Q: What does ML-r²SCAN+U give for Fe5As6Pt2Pb3O32 in Cm (at 300 K)?
A: The isotopically pure lattice thermal conductivity is 1.60 W m⁻¹ K⁻¹.

Q: What does ML-r²SCAN give for Pb2Ni5Al10Be6O28 in P6_3mc, No. 186?
A: The direction-averaged phonon thermal conductivity of the isotopically pure crystal at 300 K from the Boltzmann transport equation with r2SCAN is 5.3 W m⁻¹ K⁻¹.